Surrogate-model predictions (not simulated directly)

Pr7Pt3 in P63mc by ML-DFT (r2SCAN) → resistivity at 300 K 282 μΩ cm
melt-quenched amorphous Ga23Ge9Se52Te16 by an ML model of a learned potential → density 4.7 g/cm³
Al4GaBiO6 in P-4, neutral v_Al, Al-rich by ML-DFT (r2SCAN) → defect formation energy 5.8 eV
LaScxIn1−xO3 (x = 0.25)/SrHfxSn1−xO3 (x = 0.75) interface, strained to KNbO3 (001) by an ML model of a dielectric-dependent hybrid with spin–orbit coupling (remark: this method failed a lab check) → electron barrier from the first layer into the second 0.4 eV
(0001) Zr2AuC surface in P63/mmc by ML-RPBE → adsorption energy of CO by RPBE -2.5 eV
Mg3Be/SiO2 stack by ML-DFT (r2SCAN) (remark: a learned potential made the glass) → unrelaxed work of separation 1.2 J/m²
melt-quenched amorphous 61SiO2–29.9B2O3–9.1HfO2 (mol%) by ML-r2SCAN with HSE06's shift (remark: a learned potential made the glass; this method failed a lab check) → estimated Tauc gap 7.0 eV
TaCo6NiIr2 in P1 by ML-DFT (r2SCAN) → energy of formation -0.1 eV per atom
Ir(001)/Sc2O3(110) interface by ML-r2SCAN+rVV10 with HSE06 band edges → electron barrier 2.7 eV
In0.25Ga0.75Sb/AlAs0.5Sb0.5 on GaSb(110) by ML-HSE06 with spin–orbit coupling (remark: this method failed a lab check) → electron barrier from the first layer into the second 0.2 eV
Hg3P4Sb2 in C2/m by ML-r2SCAN+rVV10 → energy of formation 0.1 eV per atom
TiPtSi in Cmcm by ML-DFT (r2SCAN) → plasma frequency 2.6 eV
Be2AsN3 in Cmc21 by ML-DFT (r2SCAN) → static permittivity 9
Hf5In3Ga2Se12 in I4/mmm by ML-HSE06 with spin-orbit coupling → estimated band gap 0.0 eV
(001) SrTh3HfN3 surface in I4/mmm by ML-RPBE → adsorption energy of H by RPBE -0.6 eV
CaFe2O4 in Pmma, (210) surface by ML-r2SCAN+U → ionization potential 4.9 eV